Surrogate-model predictions

ML-r²SCAN run on orthorhombic Mg₃Ga₂N₄ in Cmmm finished: predicted band-gap energy = 1.36 eV
ML-r²SCAN run on hexagonal Ca₂Pt₂InSn₃ in P6̄m2 finished: predicted band-gap energy = 0.00 eV
ML-r²SCAN+rVV10 run on triclinic CdGeSb₃Se₄I₅ in P1̄ finished: predicted band-gap energy = 1.38 eV
ML-r²SCANh run on hexagonal Ba₃EuSn₁₂O₁₆ in P6̄ finished: predicted band-gap energy = 1.26 eV
ML-r²SCAN+rVV10 run on hexagonal Ti₆Ru₆PdTaP₄ in P6̄2m finished: predicted band-gap energy = 0.00 eV
ML-r²SCAN run on orthorhombic V₃MoOs₄ in Pmm2 finished: predicted band-gap energy = 0.00 eV
ML-r²SCAN run on rhombohedral Na₆Ca₁₅Ni₅Pt₄ in R3̄m finished: predicted band-gap energy = 0.00 eV
ML-r²SCAN run on orthorhombic uranium diantimonide in Pnma finished: predicted band-gap energy = 0.00 eV